Estimated by a model fitted to DFT

With ML-r²SCAN+rVV10, we obtain for Fm-3m Al(111) on Aea2 Si2CN4(100) (remark: this method failed a lab check: work of separation) an ideal work of separation (W_sep) of 1.33 J/m^2.

With ML-r²SCAN+rVV10, we obtain for kesterite Cu2ZnSnS4(001) on tetragonal Sr3Ti2O7(001) an ideal work of separation (W_sep) of 1.11 J/m^2.

Calculations on hexagonal AlB2(10-11) on tetragonal MnO2(110) with ML-r²SCAN+rVV10 (remark: this method failed a lab check: work of separation) yield an ideal work of separation (W_sep) of 2.3 J/m^2.

With ML-r²SCAN+rVV10, we obtain for cubic RbCaF3(110) on tetragonal CuGaSe2(110) an ideal work of separation (W_sep) of 0.68 J/m^2.

With ML-r²SCAN+rVV10, we obtain for monoclinic TaTe2(20-1) on half-Heusler DyNiSb(110) (remark: this method failed a lab check: work of separation) an ideal work of separation (W_sep) of 1.02 J/m^2.

Calculations on hexagonal Zn(0001) on cubic C(111) with ML-r²SCAN+rVV10 (remark: this method failed a lab check: work of separation) yield an ideal work of separation (W_sep) of 3.11 J/m^2.

With ML-r²SCAN+rVV10, we obtain for Fm-3m Yb(100) on P63mc GaN(10-10) (remark: this method failed a lab check: work of separation) an ideal work of separation (W_sep) of 1.92 J/m^2.

Calculations on cubic YZn(100) on orthorhombic Co2Si(100) with ML-r²SCAN+rVV10 yield an ideal work of separation (W_sep) of 4.37 J/m^2.

Calculations on Fd-3m LaRh2(111) on I4/mmm TiAl3(101) with ML-r²SCAN+rVV10 yield an ideal work of separation (W_sep) of 3.18 J/m^2.

With ML-r²SCAN+rVV10, we obtain for tetragonal TaP(103) on anti-Ruddlesden–Popper Ca4Bi2O(001) (remark: this method failed a lab check: work of separation) an ideal work of separation (W_sep) of 0.95 J/m^2.

With ML-r²SCAN+rVV10, we obtain for F-43m ZnTe(111)A on R-3m Bi2Te3(0001) an ideal work of separation (W_sep) of 0.35 J/m^2.

Calculations on loellingite FeAs2(101) on orthorhombic SrZrO3(010) with ML-r²SCAN+rVV10 yield an ideal work of separation (W_sep) of 1.13 J/m^2.

With ML-r²SCAN+rVV10, we obtain for MAX-phase V2GaC(10-10) on cubic LaSe(100) an ideal work of separation (W_sep) of 1.31 J/m^2.

Calculations on orthorhombic IrGe(001) on loellingite FeAs2(010) with ML-r²SCAN+rVV10 (remark: this method failed a lab check: work of separation) yield an ideal work of separation (W_sep) of 1.92 J/m^2.

With ML-r²SCAN+rVV10, we obtain for Fm-3m LaMg3(111) on P-6m2 ZrTe(10-10) an ideal work of separation (W_sep) of 1.32 J/m^2.

With ML-r²SCAN+rVV10, we obtain for cubic BeSe(100) on cubic MnS(100) an ideal work of separation (W_sep) of 1.02 J/m^2.

With ML-r²SCAN+rVV10, we obtain for hexagonal Ta2AlC(0001) on cubic AlAs(111)B (remark: this method failed a lab check: work of separation) an ideal work of separation (W_sep) of 3.46 J/m^2.

With ML-r²SCAN+rVV10, we obtain for NaCl-type ThGe(100) on cubic AuZn(110) an ideal work of separation (W_sep) of 1.93 J/m^2.

With ML-r²SCAN+rVV10, we obtain for cubic PbSe(111) on cubic ZnS(111)A an ideal work of separation (W_sep) of 0.46 J/m^2.

With ML-r²SCAN+rVV10, we obtain for Im-3m Ta(100) on Fd-3m TiW(111) [bcc (111)] an ideal work of separation (W_sep) of 4.8 J/m^2.

With ML-r²SCAN+rVV10, we obtain for F-43m NbFeSb(110) on F-43m ZnTe(110) an ideal work of separation (W_sep) of 1.95 J/m^2.

With ML-r²SCAN+rVV10, we obtain for orthorhombic TiGe2(010) on cubic PdCu3(100) an ideal work of separation (W_sep) of 3.1 J/m^2.

Calculations on cubic CaO(100) on trigonal SrSb2O6(10-12) with ML-r²SCAN+rVV10 yield an ideal work of separation (W_sep) of 0.91 J/m^2.

With ML-r²SCAN+rVV10, we obtain for cubic Fe(110) on ε-Cu15Si4(110) an ideal work of separation (W_sep) of 3.61 J/m^2.

With ML-r²SCAN+rVV10, we obtain for tetragonal BaTiO3(110) on rhombohedral MoS2(0001) an ideal work of separation (W_sep) of 0.37 J/m^2.

Calculations on trigonal Ta2C(01-11) on tetragonal CuAl2(101) with ML-r²SCAN+rVV10 yield an ideal work of separation (W_sep) of 3.12 J/m^2.

With ML-r²SCAN+rVV10, we obtain for cubic ZnSe(110) on hexagonal LiO(10-10) an ideal work of separation (W_sep) of 0.24 J/m^2.

With ML-r²SCAN+rVV10, we obtain for Pm-3m KMgF3(100) on Ima2 Ba2In2O5(100) an ideal work of separation (W_sep) of 0.93 J/m^2.

With ML-r²SCAN+rVV10, we obtain for orthorhombic ScGe(111) on tetragonal BaTiO3(110) (remark: this method failed a lab check: work of separation) an ideal work of separation (W_sep) of 1.41 J/m^2.

With ML-r²SCAN+rVV10, we obtain for hexagonal Dy(10-10) on rhombohedral RbTmS2(0001) (remark: this method failed a lab check: work of separation) an ideal work of separation (W_sep) of 1.04 J/m^2.

With ML-r²SCAN+rVV10, we obtain for the CuPd(110)–MgAl2O4(001) (spinel structure) interface (remark: this method failed a lab check: a work of adhesion's change between two substrates) a separation work of 0.93 J/m^2.

With ML-r²SCAN+rVV10, we obtain for cubic LaSn3(110) on cubic TaIr3(111) an ideal work of separation (W_sep) of 2.87 J/m^2.